Estimates from a network trained on simulations for known or invented materials (not calculations):

formula; functional; remark; ε(0)
amorphous SnO2-GeO2-ZnO (molar ratio 62:20:18); ML-DFT (r2SCAN); a learned potential made the glass; 13.5
amorphous HfO2-MgO-Ta2O5-SiO2 (molar ratio 46.6:33:13.6:6.8); ML-DFT (r2SCAN); a learned potential made the glass; 16.1